InIr5F4 (P4/mmm) by ML-r2SCAN → ε2^inter(1.5 eV) 13
ordered Sr1.5Ca1.5Ce2ZrP6 (C2/m) by ML-HSE06 → refraction index 3.6
AgSe (P63/mmc) by ML-r2SCAN → 700–1350 nm absorption cross section per volume of a sphere in water in the small-particle limit 17 μm²/μm³
Ba2AlSn4Pd3Pt3 (P63/mmc) by ML-r2SCAN → negative of the ratio of the real to the imaginary part of the permittivity at 633 nm 0.4